Surrogate-model predictions for possibly hypothetical materials (not calculations)

Calculations on amorphous La<sub>2</sub>O<sub>3</sub>-ZnO (27.6 mol% ZnO, balance La<sub>2</sub>O<sub>3</sub>) with ML-r²SCAN+rVV10 (remark: a learned potential made the glass) yield a mass density of 6.18 g/cm3.
Calculations on amorphous Si<sub>0.65</sub>Zr<sub>0.35</sub>O<sub>1.22</sub>N<sub>0.52</sub> with ML-r²SCAN+rVV10 (remark: a learned potential made the glass) yield a mass density of 3.63 g/cm3.
Calculations on amorphous Mn<sub>52</sub>Ta<sub>44</sub>Cu<sub>4</sub> with ML-r2SCAN (remark: a learned potential made the glass) yield a mass density of 11.98 g/cm3.
Calculations on amorphous Co<sub>57</sub>Ni<sub>30</sub>Ga<sub>13</sub> with ML-r2SCAN (remark: a learned potential made the glass) yield a mass density of 8.82 g/cm3.
With ML-r²SCAN+rVV10, we obtain for amorphous Ge<sub>50</sub>Sb<sub>25</sub>Se<sub>17</sub>S<sub>8</sub> (remark: a learned potential made the glass) a mass density of 5.17 g/cm3.
With ML-r2SCAN, we obtain for amorphous Co<sub>71</sub>Si<sub>17</sub>P<sub>12</sub> (remark: a learned potential made the glass) a mass density of 7.67 g/cm3.
With ML-r²SCAN+rVV10, we obtain for amorphous Si81Al7Zr7Mg5 oxynitride with 8% N (remark: a learned potential made the glass) a mass density of 2.56 g/cm3.
With ML-r²SCAN+rVV10, we obtain for NbOxNy glass (O:N = 73:27) (remark: a learned potential made the glass) a mass density of 4.76 g/cm3.
Calculations on amorphous Sr66Al17Ga13As4 oxide with ML-r²SCAN+rVV10 (remark: a learned potential made the glass) yield a mass density of 4.39 g/cm3.
Calculations on amorphous Zn74Si16S10 oxide with ML-r²SCAN+rVV10 (remark: a learned potential made the glass) yield a mass density of 4.58 g/cm3.
With ML-r2SCAN, we obtain for amorphous Co<sub>41</sub>Fe<sub>36</sub>Zr<sub>16</sub>Hf<sub>7</sub> (remark: a learned potential made the glass) a mass density of 8.60 g/cm3.
Calculations on amorphous SiO<sub>2</sub>-ZnO-Al<sub>2</sub>O<sub>3</sub> (30.3 mol% ZnO and 8.1 mol% Al<sub>2</sub>O<sub>3</sub>, balance SiO<sub>2</sub>) with ML-r²SCAN+rVV10 (remark: a learned potential made the glass) yield a mass density of 3.00 g/cm3.
With ML-r²SCAN+rVV10, we obtain for amorphous Al<sub>2</sub>O<sub>3</sub>-P<sub>2</sub>O<sub>5</sub> (31 mol% P<sub>2</sub>O<sub>5</sub>, balance Al<sub>2</sub>O<sub>3</sub>) (remark: a learned potential made the glass) a mass density of 2.81 g/cm3.
Calculations on amorphous Si<sub>0.84</sub>Al<sub>0.16</sub>O<sub>1.37</sub>N<sub>0.36</sub> with ML-r²SCAN+rVV10 (remark: a learned potential made the glass) yield a mass density of 2.53 g/cm3.
With ML-r²SCAN+rVV10, we obtain for amorphous HfO<sub>2</sub>-SiO<sub>2</sub>-Ta<sub>2</sub>O<sub>5</sub> (33.7 mol% SiO<sub>2</sub> and 5.3 mol% Ta<sub>2</sub>O<sub>5</sub>, balance HfO<sub>2</sub>) (remark: a learned potential made the glass) a mass density of 6.83 g/cm3.
Calculations on amorphous Hf<sub>0.62</sub>Si<sub>0.31</sub>Al<sub>0.07</sub>O<sub>0.12</sub>N<sub>1.23</sub> with ML-r²SCAN+rVV10 (remark: a learned potential made the glass) yield a mass density of 7.96 g/cm3.
Calculations on amorphous Ir61Ge39 oxide with ML-r²SCAN+rVV10 (remark: a learned potential made the glass) yield a mass density of 6.64 g/cm3.
With ML-r²SCAN+rVV10, we obtain for amorphous As21Ge29Se44Te6 (remark: a learned potential made the glass) a mass density of 4.58 g/cm3.
Calculations on amorphous B<sub>2</sub>O<sub>3</sub>-TiO<sub>2</sub>-La<sub>2</sub>O<sub>3</sub>-P<sub>2</sub>O<sub>5</sub> (26.8 mol% B<sub>2</sub>O<sub>3</sub>, 17.9 mol% La<sub>2</sub>O<sub>3</sub> and 17.9 mol% P<sub>2</sub>O<sub>5</sub>, balance TiO<sub>2</sub>) with ML-r²SCAN+rVV10 (remark: a learned potential made the glass) yield a mass density of 3.76 g/cm3.
With ML-r²SCAN+rVV10, we obtain for AlBSiOxNy glass (Al:B:Si = 57:24:19, O:N = 89:11) (remark: a learned potential made the glass) a mass density of 2.72 g/cm3.
With ML-r²SCAN+rVV10, we obtain for amorphous Ga<sub>2</sub>O<sub>3</sub>-ZrO<sub>2</sub> (47.1 mol% Ga<sub>2</sub>O<sub>3</sub>, balance ZrO<sub>2</sub>) (remark: a learned potential made the glass) a mass density of 5.28 g/cm3.
Calculations on amorphous S<sub>50</sub>Te<sub>26</sub>Pb<sub>24</sub> with ML-r²SCAN+rVV10 (remark: a learned potential made the glass) yield a mass density of 5.27 g/cm3.
With ML-r²SCAN+rVV10, we obtain for amorphous Te<sub>66</sub>Ga<sub>19</sub>Se<sub>15</sub> (remark: a learned potential made the glass) a mass density of 5.39 g/cm3.
Calculations on amorphous Ti<sub>51</sub>Si<sub>30</sub>Cu<sub>19</sub> with ML-r2SCAN (remark: a learned potential made the glass) yield a mass density of 5.01 g/cm3.